Estimates, from a fitted model

For each compound: ML-estimated band-gap energy [electron volts]; ML-estimated enthalpy of formation [eV per atom]; ML-estimated melting point T_m [kelvin]
BaZrS0.24Se2.76: 1.26 -1.91 1669
BeNaSbS$_3$ (space group P2$_1$/c, No. 14): 2.28 -0.86 870
Hf$_{0.2}$Zr$_{0.8}$S$_2$: 1.71 -1.76 1615
Sb2S0.6Se2.4: 1.20 -0.26 834
C$_{0.94}$Ti$_{0.06}$: 1.67 0.01 2104
CsCa$_2$Nb$_{2.85}$N$_{0.15}$O$_{10}$: 3.49 -2.98 1704
YTe$_3$Si: 1.22 -0.89 1269
Cs$_{0.2}$K$_{0.8}$Sb$_2$S$_4$: 1.94 -0.59 776
Mg$_{0.85}$Zn$_{0.15}$S: 4.56 -1.61 1692
ZnFe$_{0.3}$Bi$_{0.7}$RhO$_4$: 1.56 -1.37 1429
CaCu$_2$GeSe$_4$ (space group Pmn2$_1$, No. 31): 1.84 -0.76 1117
Ga$_2$CuSn$_{0.2}$Se$_{3.8}$: 1.55 -0.63 1209
Gd$_4$GaBiS$_9$: 2.14 -1.74 1556
Mg2P5: 1.45 -0.46 1264
GePtS: 1.15 -0.69 1512
NaInS$_{1.4}$Se$_{0.6}$: 2.75 -1.04 1167
Ga$_2$S$_{1.5}$Te$_{1.5}$: 1.96 -0.74 1172
Cl$_2$IPtRb: 2.00 -1.09 722
Sn0.89Al0.11O2: 4.07 -2.08 1929
Si0.01Sn0.99Te: 0.24 -0.30 1050
F$_3$FeLa$_2$O$_3$: 2.76 -3.49 1683
Pr2Mo3O12: 3.58 -2.61 1396
Mo$_{0.69}$W$_{0.31}$S$_{1.2}$Se$_{0.8}$: 1.82 -0.87 1459
Sn$_{0.99}$Ti$_{0.01}$O$_2$: 3.84 -2.00 2167